Lu₂GeO₅ (P2₁/c) by ML-r2SCAN -> electron effective mass 0.44 m0
ZrTiRh2Sb2 (Pm) by ML-r2SCAN -> predicted band-gap energy 1.07 eV
Mg3In2FeCo3Au (R-3m) by ML-r2SCAN -> bulk modulus 92 GPa
Os(0001) on SrF2(111) (fluorite structure) by ML-r2SCAN+rVV10 with HSE06 band edges -> electron barrier height 3.80 eV